Estimates from a network trained on simulations for possibly hypothetical materials:

1. I4/mmm TiAl3(112) on Pnma SrCaGe(001): ML-r²SCAN+rVV10 with HSE06 band edges (remark: this method failed a lab check) n-type Schottky barrier 0.51 eV
2. tetragonal SrAcMgAsO<sub>6</sub> [#131]: ML-r²SCAN r2SCAN electronic dielectric constant 3.89
3. orthorhombic MgC<sub>4</sub> [#62]: ML-r²SCAN orientation-averaged linear expansion coefficient α(300 K) 9.6 10⁻⁶/K
4. NiSi<sub>2</sub>(110)/1L GaTe contact: ML-r²SCAN+rVV10 with HSE06 band edges (remark: this method failed a lab check) n-type Schottky barrier 0.86 eV
5. H2Si2O3 [R-3m], Si and H on each other's sites, charge: 0: ML-r²SCAN site-exchange energy for two neighboring atoms 6.19 eV
6. orthorhombic Sr<sub>2</sub>VO<sub>4</sub>Cl [#57], neutral oxygen vacancy, O-rich: ML-r²SCAN formation enthalpy 5.61 eV
7. GdGaO<sub>3</sub>(001) [Pnma] covered by TiAl<sub>3</sub>(112) [I4/mmm]: ML-r²SCAN+rVV10 (remark: this method failed a lab check) work of separation 2.07 J m-2
8. junction between AlN and In<sub>0.125</sub>Al<sub>0.5</sub>Ga<sub>0.375</sub>N, pseudomorphic on GaN(0001): ML-HSE06 + spin-orbit coupling (remark: this method failed a lab check) band offset CBM(In<sub>0.125</sub>Al<sub>0.5</sub>Ga<sub>0.375</sub>N) − CBM(AlN) -1.22 eV
9. monoclinic Al<sub>2</sub>SeS<sub>2</sub> [#12]: ML-r²SCAN+rVV10 rigidity modulus 22.4 GPa
10. orthorhombic Sc<sub>17</sub>Zn<sub>9</sub>Ga<sub>8</sub>Cu<sub>2</sub> [#71], neutral scandium vacancy, Sc-rich: ML-r²SCAN formation enthalpy 1.20 eV
11. Ba<sub>2</sub>ZrO<sub>4</sub>(001) [I4/mmm] covered by Ag(111) [Fm-3m]: ML-r²SCAN+rVV10 (remark: this method failed a lab check) work of separation 0.69 J m-2
12. triclinic CaMg<sub>3</sub>Be<sub>6</sub>In<sub>2</sub>Te<sub>13</sub> [#2]: ML-r²SCAN, quasi-harmonic to first order mean linear thermal expansion coefficient at 300 K from r2SCAN 8.0 10⁻⁶/K
13. SmFe2Ge2 [I4/mmm], (104) surface: ML-r²SCAN+D4 workfunction 3.88 eV
14. orthorhombic Mo<sub>2</sub>Fe<sub>3</sub>B<sub>2</sub> [#65]: ML-r²SCAN free-carrier plasma frequency 3.99 eV
15. orthorhombic Y<sub>2</sub>Al<sub>2</sub>Sb(001) surface [#71]: ML-RPBE E<sub>ad</sub> of H using RPBE -0.23 eV
16. amorphous Se<sub>35</sub>S<sub>34</sub>As<sub>31</sub>: ML-r²SCAN (remark: a learned potential made the glass) zero-frequency dielectric constant 9.0
17. Ti-terminated Ti<sub>2</sub>SC(0001)–Ir(001) interface: ML-r²SCAN+rVV10 (remark: this method failed a lab check) work of separation 6.31 J m-2
18. AlAs0.6875Sb0.3125/Zn0.3125Mg0.6875S0.0625Se0.9375 on Zn0.5Cd0.5Se(001): ML-HSE06 + spin-orbit coupling (remark: this method failed a lab check) band offset CBM(Zn<sub>0.3125</sub>Mg<sub>0.6875</sub>S<sub>0.0625</sub>Se<sub>0.9375</sub>) − CBM(AlAs<sub>0.6875</sub>Sb<sub>0.3125</sub>) -0.14 eV
19. LaPd5Ga [P4/mmm], (112) surface: ML-RPBE E<sub>ad</sub> of N using RPBE 0.67 eV
20. AgCuHgSiSe4 [Pc]: ML-r²SCAN+rVV10 K<sub>0</sub> 60 GPa
21. a-ZrO<sub>2</sub>/Al<sub>3</sub>Mo interface: ML-r²SCAN (remark: a learned potential made the glass) unrelaxed work of adhesion 1.90 J m-2
22. K3AsO3S [P21/m], As vacancy: ML-DD-RSH-CAM (remark: further charges may be stable) (0/1+) defect level above the top of the valence band 4.50 eV
23. triclinic Al<sub>5</sub>PbSb<sub>3</sub>Te(210) surface [#1]: ML-r²SCAN+rVV10 γ<sub>surf</sub> 0.67 J m-2
24. Pt<sub>2</sub>Si(100) [I4/mmm]/RbYS<sub>2</sub>(10-14) [R-3m]: ML-r²SCAN+rVV10 with HSE06 band edges (remark: this method failed a lab check) n-type Schottky barrier 1.16 eV